Estimated by a model fitted to DFT

{"compound": "Sr3SiO5(101) [P4/ncc] with a Ca4Sb2O(001) [I4/mmm] overlayer", "method": "ML-estimated r2SCAN+rVV10", "work of separation [J m⁻²]": 1}
{"compound": "InSe(0001) [P-6m2] with a ThSe(100) [Fm-3m] overlayer", "method": "ML-estimated r2SCAN+rVV10", "remark": "this method failed a lab check: work of separation", "work of separation [J m⁻²]": 0.45}
{"compound": "interface between Mo(110) and Ta-ended TaN(10−12) (tungsten carbide structure)", "method": "ML-estimated r2SCAN+rVV10", "remark": "this method has passed no lab check, and failed one on pairs that react", "work of separation [J m⁻²]": 4.6}
{"compound": "CrB4(001) [Pnnm] with a B13C2(0001) [R-3m] overlayer", "method": "ML-estimated r2SCAN+rVV10", "work of separation [J m⁻²]": 4.88}
{"compound": "Cu6Sn5(100) [C2/c] with a La(0001) [P6_3/mmc] overlayer", "method": "ML-estimated r2SCAN+rVV10", "work of separation [J m⁻²]": 2.33}
{"compound": "KLaS2(10-11) [R-3m] with an YbIn(100) [Pm-3m] overlayer", "method": "ML-estimated r2SCAN+rVV10", "remark": "this method failed a lab check: work of separation", "work of separation [J m⁻²]": 0.79}
{"compound": "SrO(100) [Fm-3m] with a HoAs(100) [Fm-3m] overlayer", "method": "ML-estimated r2SCAN+rVV10", "remark": "this method failed a lab check: work of separation", "work of separation [J m⁻²]": 0.68}
{"compound": "Sr4P2O(001) [I4/mmm] with a Ni3C(10-14) [R-3c] overlayer", "method": "ML-estimated r2SCAN+rVV10", "remark": "this method failed a lab check: work of separation", "work of separation [J m⁻²]": 2.3}
{"compound": "RbHoSe2(0001) [R-3m] with a MnPd(110) [P4/mmm] overlayer", "method": "ML-estimated r2SCAN+rVV10", "remark": "this method failed a lab check: work of separation", "work of separation [J m⁻²]": 0.39}
{"compound": "SnO2(100) [P4_2/mnm] with a DyH2(111) [Fm-3m] overlayer", "method": "ML-estimated r2SCAN+rVV10", "remark": "this method failed a lab check: work of separation", "work of separation [J m⁻²]": 2.59}
{"compound": "BeO(10-10) [P6_3mc] with a Cu3Sn(001) [Pmmn] overlayer", "method": "ML-estimated r2SCAN+rVV10", "remark": "this method failed a lab check: work of separation", "work of separation [J m⁻²]": 0.77}
{"compound": "Sb2S3(101) [Pnma] with a Co2FeSi(110) [Fm-3m] overlayer", "method": "ML-estimated r2SCAN+rVV10", "remark": "this method failed a lab check: work of separation", "work of separation [J m⁻²]": 1.72}